Read every value below as a machine-learned estimate of what the stated method would give, not as a calculation or measurement. Some random noise has been added.

Modelling Sb on a lattice site paired with Cr on a lattice site in Si with ML-predicted DFT-HSE06, one finds that the binding energy (positive if they attract) (between neutral defects) is about 1.6 eV.
Our ML-predicted DFT-HSE06 estimate of the E$_b$ for neutral pair from neutral constituents (energy released on pairing) for the $\mathrm{Hf_{Ge}}$-$\mathrm{F_{i}}$ complex in Ge (germanium) is 2.34 eV.
This section concerns Be occupying one Si site located at the Si (110)/Rh2Sb (relaxed from COD 7222905) boundary (remark: an idealized interface), whose segregation energy (energy change on moving the dopant from inside the semiconductor to its most stable interface site) in ML-predicted DFT-r2SCAN is -1.24 eV.
Using ML-predicted DFT-HSE06, we find that the interstitial detachment energy (cost of moving the added interstitial far from the cluster, all species neutral) for one W atom in an interstitial position attached to the dopant-decorated vacancy Te2V in Si-I is 1.9 eV.
[ML-predicted r2SCAN+rVV10] The film-substrate work of separation (including relaxation, with the impurity remaining on the surface where it is more stable) for an interface holding S at an areal density of 9.2 nm^-2 between CuAu (101) and MoO2 (-101) (tugarinovite structure) (remark: this method has passed no lab check, and failed one on pairs that react) is 0.8 J/m^2.
The binding energy (positive if they attract) (between neutral defects) obtained with ML-predicted DFT-HSE06 for the complex formed by the silver interstitial and a substitutional beryllium impurity at the magnesium site in rock-salt magnesium oxide is 4.0 eV.
The relaxed interfacial work of separation for the Al (001)/MoSi2 (001) (molybdenum disilicide structure) boundary decorated with Cl at 13.0 atoms per nm² (remark: this method has passed no lab check, and failed one on pairs that react), according to ML-predicted r2SCAN+rVV10, is 1.31 J/m^2.
The ML-predicted DFT-HSE06 functional places the pairing energy (neutral pair from neutral constituents, positive if bound) for the Y-Cr pair (Y_Si–Cr_i) in zinc-blende Si0.5Ge0.5 (F-43m, ordered alloy) at 1.8 eV.
